Neural-network predictions (not calculations)

| Crystal | Space group | Case | Theory | Remark | Result |
|---|---|---|---|---|---|
| a-Al0.57S0.26Se0.17 | - | - | ML-r2SCAN+rVV10 | a learned potential made the glass | formation energy E_f -0.7 eV per atom |
| Li2Mg22N7F25 | Amm2, no. 38 | (100) slab | ML-r2SCAN+rVV10 | - | surface energy per unit area 0.8 J/m^2 |
| La3Hf2Nb25Si3 | I4/mmm, no. 139 | - | ML-DFT-r2SCAN | - | formation energy per atom -0.1 eV per atom |
| NaCl-type NaI(100)/hexagonal WSe2(0001) heterojunction | - | - | ML-r2SCAN+rVV10 with HSE06 band edges | - | VBM of NaI relative to WSe2 -1.0 eV |
| cadmium zirconate (CdZrO3) | Pnma, no. 62 | antisite Cd on the Zr sublattice (CdZr) | ML-DFT-HSE06 | further charges may be stable | (0/-1) charge transition level above the VBM 0.7 eV |
| Mg2Cu4B2O9 | Cm | - | ML-r2SCAN+U | - | formation energy per atom -1.9 eV per atom |
| Co3HfS4 | P-43m | temperature: 300 | ML-r2SCAN+rVV10 | - | direction-averaged phonon thermal conductivity of the isotopically pure crystal at 300 K from the Boltzmann transport equation with r2SCAN 5 W m-1 K-1 |
| junction between Si0.625Ge0.375 and Ge0.875Sn0.125 (substrate: Si0.25Ge0.75(001)) | - | - | ML-HSE06 + spin-orbit coupling | this method failed a lab check | VBM of Si0.625Ge0.375 relative to Ge0.875Sn0.125 -0.7 eV |
| AgIn5Se8 | P-42m, no. 111 | (101) slab, from the bulk band edges | ML-r2SCAN+rVV10 | - | VBM depth below vacuum 5.8 eV |
| BaCa2Si6 | Immm | (011) surface | ML-RPBE | - | DFT-RPBE adsorption energy E_ads of O -1.3 eV |
| a-Ge0.66Se0.26As0.08 | - | - | ML-r2SCAN+rVV10 | a learned potential made the glass | modulus of elasticity in tension 53 GPa |
| monolayer BiOBr on Pd(100) | - | - | ML-r2SCAN+rVV10 with HSE06 band edges | this method failed a lab check | n-type Schottky barrier -0.2 eV |
| La7AlGa3Ir3O21 | Pnma, no. 62 | - | ML-DFT-r2SCAN | - | bulk modulus B_0 179 GPa |
| Ba4Ca2Se2OF6 | P-31m | (10-11) surface, from the bulk band edges | ML-DFT-HSE06 | - | VBM depth below vacuum 4.3 eV |
| junction between In0.125Al0.0625Ga0.8125As and InAs0.3125P0.6875 (substrate: Si0.5Ge0.5(001)) | - | - | ML-HSE06 + spin-orbit coupling | this method failed a lab check | VBM of In0.125Al0.0625Ga0.8125As relative to InAs0.3125P0.6875 0.1 eV |
| a-Te0.68As0.15S0.14Si0.03 | - | - | ML-r2SCAN+rVV10 | a learned potential made the glass | formation energy E_f 0.1 eV per atom |
| Na2PbCl4 | P2/m, no. 10 | - | ML-r2SCAN+rVV10 | - | electron effective mass 0.7 m₀ |
| orthorhombic K2PtS2(011)/rhombohedral BaGeF6(11-20) | - | - | ML-r2SCAN+rVV10 | this method failed a lab check | ideal work of separation 0.3 J/m^2 |
| germanium telluride (GeTe) | Pnma, no. 62 | migration of the Ge vacancy, ion charge: 2, path: the easiest | ML-r2SCAN+rVV10 on a learned potential's paths | - | migration barrier 0.9 eV |
| magnesium orthovanadate (Mg3V2O8) | Cmce, no. 64 | Ag-on-Mg substitution (Ag_Mg) | an ML model of the study of a defect (r2SCAN, against HSE06's band edges) | further charges may be stable | defect formation enthalpy at mid-gap E_F under the growth conditions most favourable to the defect 1.4 eV |
| Hf2PO2 | P-3m1, no. 164 | - | ML-r2SCAN+rVV10 | - | estimated band-gap energy 0.0 eV |
| a-Lu2Ti2O7–WSe2 monolayer interface | - | - | ML-r2SCAN with hybrid band edges | a learned potential made the glass; this method failed a lab check | conduction band offset (Lu2Ti2O7 relative to WSe2) 1.0 eV |
| Zn4Se3Te | P-43m, no. 215 | interstitial Te (Te_i) diffusion, path: the easiest | ML-r2SCAN on a learned potential's paths | - | migration barrier 0.3 eV |
| SrMgAuSi2 | I-4m2, no. 119 | - | ML-DFT-r2SCAN | - | bulk modulus B_0 75 GPa |
| amorphous silicon scandium oxynitride (Si0.71Sc0.29O0.928N0.618) | - | - | ML-DFT-HSE06 | a learned potential made the glass | estimated E_gap (incl. tail states) 4.2 eV |
| a-LuBO3–GaN interface | - | - | ML-r2SCAN with hybrid band edges | a learned potential made the glass; this method failed a lab check | conduction band offset (LuBO3 relative to GaN) 2.8 eV |
| BaCa2Y6O12 | P-1, no. 2 | - | ML-r2SCAN, quasi-harmonic to first order | - | r²SCAN orientation-averaged coefficient of linear thermal expansion at 300 K 10 ×10⁻⁶ K⁻¹ |
| Mg2CdZnS4 | I-42m, no. 121 | In-on-Cd substitution (InCd), growth conditions most conducive to defect formation | ML-r2SCAN with HSE06 band edges | further charges may be stable | formation energy for E_F in the middle of the band gap -0.3 eV |
| CaSr3O4 | Pm-3m, no. 221 | La-on-Sr substitution (LaSr) | an ML model of the study of a defect (r2SCAN, against HSE06's band edges, with one trapped carrier's self-interaction removed) | further charges may be stable | defect formation enthalpy at mid-gap E_F under the growth conditions most favourable to the defect -1.7 eV |
| Si0.5625Ge0.4375/Ge on GaAs(110) | - | - | ML-HSE06 + spin-orbit coupling | this method failed a lab check | CBM of Ge relative to Si0.5625Ge0.4375 0.2 eV |
| Li7InO5 | Imm2 | - | ML-DFT-r2SCAN | - | α_V/3 at 300 K 18 ×10⁻⁶ K⁻¹ |
| Tl5CuC2O6F8 | P1 | - | ML-DFT-r2SCAN | - | m_h* 4 m₀ |